Values estimated by a neural network for real and hypothetical materials (not simulated directly).

With ML-r2SCAN and r2SCAN+rVV10, we obtain for trigonal SrMg<sub>5</sub>Sb<sub>4</sub> in P-3m1 a high-frequency dielectric constant of 9.9.

With ML-r2SCAN+rVV10, we obtain for the orthorhombic Rb<sub>2</sub>NaSrCl<sub>5</sub>(100) surface in Cmc2<sub>1</sub> an ionisation energy of 6.53 eV.

With ML-r²SCAN, we obtain for a crystalline V<sub>3</sub>NbC<sub>4</sub> gate on a-HfO<sub>2</sub>, with 4.5 interfacial O atoms per nm² (remark: a learned potential made the glass; this method failed a lab check) an effective work function (EWF) of 4.01 eV.

Calculations on the rhombohedral Nb<sub>18</sub>Ni<sub>4</sub>Rh<sub>2</sub>C<sub>3</sub>(11-20) surface in R3m with ML-r²SCAN yield a surface formation energy of 2.65 J/m2.

Calculations on non-crystalline Lu₀.₃₆Hf₀.₃₅Ta₀.₂₉O₁.₉₆₅ with ML-r2SCAN with HSE06's shift (remark: a learned potential made the glass; this method failed a lab check) yield a predicted Tauc band gap of 5.01 eV.

With ML-r²SCAN, we obtain for a crystalline Nb<sub>3</sub>HfN<sub>4</sub> gate on a-HfO<sub>2</sub> (remark: a learned potential made the glass; this method failed a lab check) an effective work function (EWF) of 3.73 eV.

Calculations on tetragonal Er<sub>2</sub>BiO<sub>2</sub> in I4/mmm with ML-GGA-PBEsol yield an electron-phonon resistivity at 300 K of 22.9 μΩ cm.

Calculations on monolayer Bi2Te3 on Pt3Sn(111) with ML-r2SCAN+rVV10 with HSE06 band edges (remark: this method failed a lab check) yield a Schottky barrier Φ<sub>n</sub> of -0.49 eV.

Calculations on monoclinic LiSnPO<sub>5</sub> in P2<sub>1</sub>/c with ML-r²SCAN (remark: without LO-TO splitting) yield an ω<sub>max</sub>(Γ) of 1124 cm^-1.

With ML-r²SCAN, we obtain for the hexagonal Ba<sub>2</sub>La<sub>5</sub>Cu<sub>2</sub>Rh<sub>2</sub>(11-20) surface in P6<sub>3</sub>mc a surface formation energy of 0.62 J/m2.

Calculations on triclinic Rb<sub>3</sub>Yb<sub>2</sub>Eu<sub>3</sub>Ge<sub>2</sub>I<sub>17</sub> in P-1 with ML-r2SCAN+rVV10 yield an effective hole mass of 48 m₀.

With ML-r2SCAN+rVV10, we obtain for melt-quenched amorphous P<sub>0.72</sub>Hf<sub>0.18</sub>Al<sub>0.1</sub>O<sub>0.924</sub>N<sub>0.924</sub> (remark: a learned potential made the glass) a mass per unit volume of 4.10 g/cm3.

Calculations on rhenium trioxide-structured ReO<sub>3</sub>(110) covered by Mo(110) with ML-r2SCAN+rVV10 (remark: this method failed a lab check) yield an interface separation energy of 2.85 J/m2.

With ML-HSE, we obtain for monoclinic FrIn<sub>5</sub>S<sub>8</sub> in C2/m a predicted bandgap energy of 2.28 eV.

With an ML model of a learned potential, we obtain for melt-quenched amorphous Sb<sub>8</sub>Te<sub>18</sub>S<sub>74</sub> a density (d) of 3.29 g/cm3.

Calculations on a vacancy on the Se sublattice in tetragonal AgGaSe<sub>2</sub> in I-42d (at the defect's most favorable μ limit) with ML-r2SCAN with HSE06 band edges (remark: further charges may be stable) yield a defect formation energy with E<sub>F</sub> halfway between the VBM and CBM of 1.78 eV.

With ML-RPBE, we obtain for the cubic MgNi<sub>20</sub>Zn<sub>2</sub>B<sub>6</sub>(111) surface in Fm-3m a CO adsorption energy (RPBE) of -1.68 eV.

With ML-r²SCAN, we obtain for the monoclinic Cs<sub>3</sub>Bi<sub>2</sub>NbP<sub>2</sub>O<sub>12</sub>(010) surface in C2/c an ionisation energy of 4.81 eV.

Calculations on cubic CuZn<sub>3</sub>Te<sub>4</sub> in P-43m with ML-r2SCAN+rVV10 yield an elastic shear modulus of 15.6 GPa.

Calculations on Im-3m Fe(111) on Cmc21 Sr2Nb2O7(010) with ML-r2SCAN+rVV10 (remark: this method failed a lab check) yield a work of separation per unit area of 1.37 J/m2.

Calculations on tetragonal CaIr<sub>4</sub>Pd<sub>6</sub> in I-42m with ML-r²SCAN yield a predicted bandgap energy of 0.00 eV.

Calculations on V8Co2SiGeN2 in P4mm with ML-r2SCAN, quasi-harmonic to first order yield a mean linear thermal expansion coefficient at room temperature from r2SCAN of 7.7 ppm/K.

With ML-r²SCAN, we obtain for monoclinic CaMgBeAs<sub>2</sub> in Pm a bulk elastic modulus of 60 GPa.

With ML-r2SCAN+rVV10 with HSE06 band edges, we obtain for trigonal SrMg<sub>2</sub>As<sub>2</sub>(10-11)/cubic YN(100) a VBO (SrMg<sub>2</sub>As<sub>2</sub> − YN) of 0.37 eV.